A fitted model's guesses for possibly hypothetical materials (not simulated directly)

ML-HSE06 hybrid DFT gives Ru2Pd2MoSeO12 (space group Pmm2, #25) an estimated energy gap of 0.08 eV.
ML-HSE06 hybrid DFT gives MnCo3ZnO8 (space group C2, #5) an estimated energy gap of 2.57 eV.
ML-QSGW predicts that BiAl8Sb7 (space group F-43m, #216) has an estimated energy gap of 1.77 eV.
ML-HSE06 hybrid DFT predicts that LiCu2PS4 (space group I-4) has an estimated energy gap of 2.73 eV.
ML-HSE06 hybrid DFT predicts that Mg2BeC3N6 (space group I-42d) has an estimated energy gap of 5.23 eV.
ML-HSE06 hybrid DFT gives HoTlLiS3 (space group Cmcm, #63) (remark: 4f levels left out) an estimated energy gap of 0.48 eV.
ML-HSE06 hybrid DFT predicts that Sn2Al2CuP5 (space group P1, #1) has an estimated energy gap of 1.43 eV.
ML-HSE06 hybrid DFT gives CeNaRb2F6 (space group I4/m, #87) an estimated energy gap of 4.13 eV.
ML-HSE06 hybrid DFT predicts that Ga8Al4Mg3CaN12O4 (space group P1, #1) has an estimated energy gap of 3.56 eV.
ML-HSE06 hybrid DFT gives Cs2TeS3 (space group P21/c) an estimated energy gap of 3.36 eV.
ML-HSE06 hybrid DFT predicts that SnSr2Se3 (space group C2/c, #15) has an estimated energy gap of 2.23 eV.
ML-HSE06 hybrid DFT gives Ga2BaO4 (space group Cc, #9) an estimated energy gap of 4.75 eV.